Estimated by a model fitted to DFT

monoclinic HfO2, tin replacing a hafnium atom next to interstitial hydrogen by ML-estimated HSE06 → fixed-charge binding energy for Sn_Hf(-2) + H_i(-1) → Sn_Hf–H_i(-3) -0.14 eV
tetragonal ZrO2, Ba on the Zr site paired with a Zr vacancy carrying total charge -6 by surrogate r2SCAN → hopping barrier for long-range diffusion 3.13 eV
α-Al2O3 in R-3c, Na occupying one Al site with one Cl atom in place of a host O atom as its nearest neighbour by ML-estimated HSE06 (remark: shallow levels aren't counted) → transition level above valence band (+2/+1) 0.34 eV
4H-SiC in P6<sub>3</sub>mc, pair made of a substitutional vanadium impurity at the silicon site and a substitutional ruthenium impurity at the carbon site by ML-estimated HSE06 hybrid DFT → binding energy (isolated defects minus complex) for (Ru<sub>C</sub>-vanadium<sub>Si</sub>)<sup>+1</sup> formed from Ru<sub>C</sub><sup>+1</sup> + vanadium<sub>Si</sub><sup>0</sup> 1.95 eV